Note: every value here is a machine-learned estimate of the named method's result; none was calculated or measured. Some random noise has been added.

The association energy (energy released on pairing, with all species neutral) for Si substituting for Sb with a single Sc interstitial as its nearest neighbour in GaSb, according to ML-predicted HSE06, is 1.0 eV.
When the 1NN complex of In substituting for Ti with Al at an interstitial site in TiO2 (P42/mnm) is treated with ML-predicted HSE06, the binding energy (cost of moving the two defects far apart, all species neutral) is 3.6 eV.
With exchange and correlation described by ML-predicted HSE06, the stepwise interstitial binding energy for vanadium at an interstitial site held at a monovacancy with three Se substituted in its first shell in silicon (remark: all defects neutral) is 1.6 eV.
If you need the work of separation (relaxed, with the impurity staying on whichever surface gives the lower energy) for a film of TiN(001) on Y2O3(110) (bixbyite structure) with O at 10.1 atoms per nm² at the interface (remark: this method failed a lab check: a work of adhesion's change between two substrates), ML-predicted r2SCAN+rVV10 gives 1.3 J/m².
